Estimates from a network trained on simulations for materials that may not exist (not simulated directly):

Calculations on a (010)-oriented double perovskite NiO6Sr2U surface with ML-r2SCAN+U yield a VBM depth below vacuum of 5.7 eV.